Estimates for ideal, clean interfaces

| Formula | Functional | Remark | Ideal work of separation [J/m²] |
|---|---|---|---|
| Sr3SiO (010) [Pnma] on ScTaO4 (010) [P2/c] | ML-r²SCAN+rVV10 | - | 1.36 |
| Mo5Si3 (100) [I4/mcm] on TaNi3 (010) [Pmmn] | ML-r²SCAN+rVV10 | - | 5.32 |
| P63/mmc WS2(0001) on Pa-3 RuTe2(111) | ML-r²SCAN+rVV10 | - | 0.27 |
| IrF3 (10-14) [R-3c] on ZrO2 (110) [Fm-3m] | ML-r²SCAN+rVV10 | - | 2.99 |
| Al (100) [Fm-3m] on Ti3O (0001) [P-31c] | ML-r²SCAN+rVV10 | - | 3.74 |
| YB12 (100) [Fm-3m] on Cu (111) [Fm-3m] | ML-r²SCAN+rVV10 | - | 2.98 |
| I4/mmm In(001) on Pna21 ZnGeN2(010) | ML-r²SCAN+rVV10 | this method failed a lab check: work of separation | 1.49 |
| ZnF2 (110) [P42/mnm] on SnO2 (101) [P42/mnm] | ML-r²SCAN+rVV10 | - | 1.76 |
| Pm-3m TmAu(110) on Cmmm CdUO4(010) | ML-r²SCAN+rVV10 | this method failed a lab check: work of separation | 2.43 |
| VIr3 (111) [Pm-3m] on La (110) [Fm-3m] | ML-r²SCAN+rVV10 | - | 3.42 |
| Fm-3m ZrC(100) on Ibam Ba2ZnAs2(010) | ML-r²SCAN+rVV10 | this method failed a lab check: work of separation | 0.7 |
| PdCu3 (100) [Pm-3m] on Ru (0001) [P63/mmc] | ML-r²SCAN+rVV10 | - | 3.96 |
| R-3m Sb(01-15) on I41/amd YSi2(001) | ML-r²SCAN+rVV10 | - | 0.81 |
| PdCoO2 (0001) [R-3m] on RbYS2 (0001) [R-3m] | ML-r²SCAN+rVV10 | this method failed a lab check: work of separation | 1 |
| Y (0001)/ZnWO4 (010) (wolframite structure) interface | ML-r²SCAN+rVV10 | this method failed a lab check: a work of adhesion's change between two substrates | 2.76 |
| TmAu (111) [Pm-3m] on V2GaC (0001) [P63/mmc] | ML-r²SCAN+rVV10 | - | 3.14 |